Estimates, from a fitted model

For each compound: ML-estimated energy of formation [eV per atom]; ML-estimated thermal conductivity [W/(m K)]; ML-estimated highest phonon frequency [cm⁻¹]; ML-estimated shear modulus [gigapascals]
CaH6CrO7 | -1.52 1.96 2696 17
Al0.82Sn0.18 | 0.00 101 289 25
CaAg2O2 | -1.41 2.07 490 29
Cs3PdBr5 | -1.54 0.61 219 5.0
O15PbSi3Sr7 | -3.08 1.42 952 45
K4O6 | -1.09 1.70 925 12
MgHCl | -1.25 5.00 1241 18
TmOs2 | -0.33 10.7 265 80
Se51Zr14 | -1.15 2.72 293 21
CoCu | 0.07 106 267 61
ZnCu2 | -0.10 223 232 40
NdYbO3 | -3.75 3.22 602 71
HSn2 | 0.07 19.6 868 14
Dy3RhS6 | -1.86 1.77 360 44
Ce2W4Cl2O11 | -2.55 3.38 879 44
In0.9Ga0.1N | -0.14 32.3 631 61